Crystal, Space group, System, Method, Remark, Result
Sc-Ba-Hf-Ti-O glass (cation ratio Sc:Ba:Hf:Ti = 44:26:20:10), -, -, ML-r2SCAN, a learned potential made the glass, static dielectric constant 17.4
Ca4Mn6SnO13 (calcium manganese tin oxide), C2/m, -, ML-r2SCAN+U, -, mean electron effective mass 0.87 m_e
Ag-Zn-Al compound AgZn4Al7, P4/mmm, -, ML-r2SCAN, -, bulk modulus 92 GPa
"germanium-arsenic-selenium glass (39 at.% Ge, 11 at.% As and 50 at.% Se)", -, -, ML-r2SCAN with HSE06's shift, a learned potential made the glass; this method failed a lab check, predicted Tauc gap 1.07 eV
Ca3Zr3Si2Ag5Pt7, P1, -, ML-r2SCAN, -, bulk modulus 121 GPa
silver cobalt oxide, P6_3/mmc, -, ML-r2SCAN, without LO-TO splitting, highest zone-center phonon frequency 684 cm-1
Zn12Ni3Se2SO15, P-6, -, ML-r2SCAN, -, mean electron effective mass 0.63 m_e
"niobium-tellurium-selenium glass (28 at.% Nb, 21 at.% Te and 51 at.% Se)", -, -, ML-r2SCAN+rVV10, a learned potential made the glass, density 5.13 g/cm³
Zr-Cu compound Zr7Cu10, Cmce, -, "ML-r2SCAN, quasi-harmonic to first order", -, mean linear thermal expansion at 300 K by r2SCAN 10.5 10⁻⁶/K
trigonal MgI2(0001) on top of cubic Rb2PbCl6(111), -, -, ML-r2SCAN+rVV10, this method failed a lab check, work of separation 0.19 J/m²
potassium europium double molybdate, P4/nnc, -, ML-r2SCAN, without LO-TO splitting, highest zone-center phonon frequency 949 cm-1
amorphous Tb0.6Ti0.4O1.7 on Si, -, -, ML-r2SCAN with hybrid band edges, a learned potential made the glass; this method failed a lab check; 4f levels left out, electron barrier 1.08 eV
V-Au compound V3Au, P6_322, (30-31) surface plane, ML-r2SCAN, -, surface energy 2.28 J/m2
Zn2Ta2Mo3N8 (zinc tantalum molybdenum nitride), P4_2/m, -, ML-r2SCAN, -, bulk modulus 268 GPa
Lu3GaMoO9, Aem2, -, ML-r2SCAN, -, predicted band gap 2.33 eV
Ba3FeSi3Sn3P8, P4/nmm, -, ML-PBEsol + SOC, -, phonon-limited resistivity at 300 K 69 μΩ cm